According to ML-r²SCAN+rVV10, SnCr4Se8 (space group R-3m) has a F_vib(1000 K) of -424 meV atom⁻¹.
According to ML-r²SCAN+rVV10, BeSnBi2 (space group I4/mmm) has a F_vib(1000 K) of -500 meV atom⁻¹.
At the ML-DFT (r2SCAN) level, Cs4Sr2CuSi2O8 (space group P4_2/mnm) shows a F_vib(1000 K) of -325 meV atom⁻¹.
According to ML-r²SCAN+rVV10, CuBe2InSe4 (space group Cm) has a F_vib(1000 K) of -356 meV atom⁻¹.
According to ML-r²SCAN+rVV10, MgSnSbAs (space group P2_1/m) has a F_vib(1000 K) of -445 meV atom⁻¹.
At the ML-r²SCAN+U level, DyCrO3 (space group C2/c) shows a F_vib(1000 K) of -209 meV atom⁻¹.
At the ML-DFT (r2SCAN) level, V3TaC (space group Cmcm) shows a F_vib(1000 K) of -251 meV atom⁻¹.
According to ML-DFT (r2SCAN), Ac3AgSnS7 (space group P6_3) has a F_vib(1000 K) of -412 meV atom⁻¹.
At the ML-r²SCAN+rVV10 level, Ca6Sb2Te3 (space group C2/m) shows a F_vib(1000 K) of -464 meV atom⁻¹.
According to ML-DFT (r2SCAN), ScMnFe (space group Imma) has a F_vib(1000 K) of -350 meV atom⁻¹.
At the ML-DFT (r2SCAN) level, CsAcSe2O8 (space group C2/m) shows a F_vib(1000 K) of -294 meV atom⁻¹.
At the ML-DFT (r2SCAN) level, Ba2La2O5 (space group P2_1/m) shows a F_vib(1000 K) of -359 meV atom⁻¹.